Surrogate-model predictions

ML-estimated HSE06 run on Ge, P_Ge–Te_Ge complex finished: binding energy (positive if they attract) (between neutral defects) = 0.33 eV
ML-HSE06 run on cubic Y2O3, B_Y–Na_i complex (remark: shallow levels aren't counted) finished: transition level above valence band (+2/+1) = 0.77 eV
ML-HSE06 run on hexagonal GeO2, La_Ge–S_O complex finished: binding energy (positive if they attract) (La_Ge(+1) + S_O(+2) → La_Ge–S_O(+3)) = 2.92 eV
ML-estimated HSE06 run on 4H-SiC (P6_3mc, hexagonal), Bi_Si–Zn_Si complex finished: binding energy (positive if they attract) (Bi_Si(+1) + Zn_Si(-1) → Bi_Si–Zn_Si(0)) = 0.61 eV
ML-estimated HSE06 run on cubic BN, C_i–K_i complex finished: binding energy (positive if they attract) (C_i(+1) + K_i(+1) → C_i–K_i(+2)) = -0.17 eV
ML-r²SCAN run on TiO2 (P42/mnm), F migration by the vacancy mechanism, rutile, on O's site, paired with a vacancy of O, charge +1 finished: migration barrier = 1.8 eV
surrogate HSE06 run on monoclinic HfO2, As_O–Mg_Hf complex (remark: shallow levels aren't counted) finished: transition level above valence band (+3/+1) = 2.35 eV
ML-predicted HSE06 run on cubic In2O3, Ga_In–Sc_In complex finished: binding energy (positive if they attract) (between neutral defects) = -0.01 eV
ML-estimated HSE06 run on monoclinic ZrO2, V_O–F_i complex finished: binding energy (positive if they attract) (v_O(+2) + F_i(-1) → v_O–F_i(+1)) = 1.62 eV
estimated HSE06 run on HfZrO4 (Pc, monoclinic), In_Zr–In_Zr complex, ordered alloy structure finished: binding energy (positive if they attract) (In_Zr(0) + In_Zr(0) → In_Zr–In_Zr(0)) = 0.92 eV
surrogate HSE06 run on C (Fd-3m, cubic), V_C–Fe_i complex finished: binding energy (positive if they attract) (v_C(-1) + Fe_i(+1) → v_C–Fe_i(0)) = 6.52 eV
surrogate HSE06 run on ceria (CeO2), B_Ce–Hf_Ce complex (remark: shallow levels aren't counted) finished: transition level above valence band (+1/0) = 1.01 eV
ML-predicted HSE06 run on InP, Ba_In–N_i complex finished: binding energy (positive if they attract) (Fermi level at the conduction band's bottom) = -0.05 eV
ML-estimated HSE06 run on BeO (P63mc), Cu migration by the interstitial mechanism, wurtzite, charge +2 finished: migration barrier = 1.15 eV
ML-HSE06 run on Si2N2O (Cmc21), La on Si's site next to a vacancy of O finished: binding energy (positive if they attract) (Fermi level at the conduction band's bottom) = 0.48 eV
ML-predicted r²SCAN run on α-quartz SiO2 (P3_221, trigonal), interstitial C (C_i) diffusion, q = +4 finished: migration barrier = 1.52 eV